Surrogate-model predictions

[surrogate HSE06] 4H-SiC, In_Si-Se_C complex: fixed-charge binding energy (q = -1) = 0.36 eV
[ML-HSE06] monoclinic HfO2, Ba_Hf-Fe_i pair (remark: shallow levels aren't counted): energy of the -1/-2 transition above the valence band top = 4.12 eV
[ML-predicted HSE06] wurtzite AlN (P63mc), W at an Al site beside Sn in place of one Al atom (remark: shallow levels aren't counted): +4/+3 thermodynamic level (from VBM) = 0.96 eV